Estimated by a model fitted to DFT

Within estimated r2SCAN+rVV10, a film of cubic Fe (110) on orthorhombic NiSi (011) is found to have a work of separation of 3.76 J/m².
Within estimated r2SCAN+rVV10, I4/mmm In(001) on P63/mmc Ti2AlN(0001) is found to have a work of separation of 3.03 J/m².
Within estimated r2SCAN+rVV10, a film of bcc Nb (110) on cubic CsBr (110) (remark: this method failed a lab check: work of separation) is found to have a work of separation of 0.47 J/m².
Within estimated r2SCAN+rVV10, a film of β-W (111) on bcc V (110) is found to have a work of separation of 5.85 J/m².
a film of tetragonal WSi2 (110) on cubic TiRu (110) was studied in estimated r2SCAN+rVV10, where its work of separation equals 4.73 J/m².
Within estimated r2SCAN+rVV10, Pbam Ru5Si3(100) on Pm-3m TiTc(110) is found to have a work of separation of 4.97 J/m².
a film of tetragonal ZnGa2Te4 (100) on sulvanite-type Cu3TaTe4 (100) was studied in estimated r2SCAN+rVV10, where its work of separation equals 0.44 J/m².
Within estimated r2SCAN+rVV10, a film of 1T-PtTe2 (0001) on hexagonal CdS (11-20) (remark: this method failed a lab check: work of separation) is found to have a work of separation of 0.29 J/m².
a film of rock-salt LiI (100) on tetragonal K2HgO2 (001) was studied in estimated r2SCAN+rVV10, where its work of separation equals 0.21 J/m².
Within estimated r2SCAN+rVV10, I4/mmm NbGa3(001) on P63/mcm Nb5N6(10-10) is found to have a work of separation of 3.38 J/m².
Within estimated r2SCAN+rVV10, a film of rhombohedral MoB2 (10-14) on orthorhombic TcP3 (100) (remark: this method failed a lab check: work of separation) is found to have a work of separation of 2.44 J/m².
a film of pyrite-type PdAs2 (100) on cubic HoTe (100) was studied in estimated r2SCAN+rVV10, where its work of separation equals 1.56 J/m².
a film of orthorhombic ScSi (001) on orthorhombic ZrGe2 (001) was studied in estimated r2SCAN+rVV10, where its work of separation equals 2.04 J/m².
Within estimated r2SCAN+rVV10, a film of oP10-CrB4 (101) on tetragonal FeNi (001) is found to have a work of separation of 4.49 J/m².
P63/mmc Zr(0001) on I4/mmm VNi3(112) was studied in estimated r2SCAN+rVV10, where its work of separation equals 4.63 J/m².
Within estimated r2SCAN+rVV10, a film of tetragonal TaAs (001) on rhombohedral GeTe (11-20) (remark: this method failed a lab check: work of separation) is found to have a work of separation of 2.67 J/m².
a film of rhombohedral NiS (11-20) on cubic CoSi (110) was studied in estimated r2SCAN+rVV10, where its work of separation equals 1.77 J/m².
a Ca (001)/C49-structured HfSi2 (101) stack was studied in estimated r2SCAN+rVV10 (remark: this method has passed no lab check, and failed one on pairs that react), where its work of separation equals 1.85 J/m².
Within estimated r2SCAN+rVV10, a film of c-BN (111)A on monoclinic TiS3 (001) is found to have a work of separation of 0.39 J/m².
a Ca (001)/TiAl-ended antiperovskite-structured Ti3AlC (111) stack was studied in estimated r2SCAN+rVV10 (remark: this method has passed no lab check, and failed one on pairs that react), where its work of separation equals 1.81 J/m².
a film of trigonal HfTe2 (0001) on TiO2 (101) (I41/amd) was studied in estimated r2SCAN+rVV10 (remark: this method failed a lab check: work of separation), where its work of separation equals 0.3 J/m².
Within estimated r2SCAN+rVV10, a film of cubic Rb2PtCl6 (111) on rhombohedral Sb2TeSe2 (0001) is found to have a work of separation of 0.29 J/m².
Within estimated r2SCAN+rVV10, Im-3m Ta(110) on P21/c La2SiO5(010) (remark: this method failed a lab check: work of separation) is found to have a work of separation of 1.28 J/m².
Within estimated r2SCAN+rVV10, I4/mmm Ba2ZrS4(001) on P42/mnm Bi2MgO6(100) is found to have a work of separation of 1.68 J/m².
Within estimated r2SCAN+rVV10, a film of L21 Co2FeAl (100) on rhombohedral Al4C3 (0001) (remark: this method failed a lab check: work of separation) is found to have a work of separation of 2.78 J/m².
Li(110) on OsO2(110) (rutile structure) was studied in estimated r2SCAN+rVV10 (remark: this method has passed no lab check, and failed one on pairs that react), where its work of separation equals 2.75 J/m².
Within estimated r2SCAN+rVV10, a film of cubic Fe (100) on cubic Co2MnSi (211) is found to have a work of separation of 4.26 J/m².
a film of hexagonal Ru (0001) on monoclinic Pd5B2 (201) was studied in estimated r2SCAN+rVV10, where its work of separation equals 3.82 J/m².
a film of orthorhombic Cr3C2 (001) on cubic ZrMo2 (100) was studied in estimated r2SCAN+rVV10, where its work of separation equals 5.27 J/m².
P63/mmc Sr(10-11) on Fm-3m Pd(111) was studied in estimated r2SCAN+rVV10, where its work of separation equals 2.91 J/m².
a film of tetragonal Ga2AsP (100) [zincblende (110)] on β-YSF (10-10) was studied in estimated r2SCAN+rVV10, where its work of separation equals 0.76 J/m².
Within estimated r2SCAN+rVV10, a film of rhombohedral Ni3C (01-12) on orthorhombic PbCl2 (001) (remark: this method failed a lab check: work of separation) is found to have a work of separation of 1.32 J/m².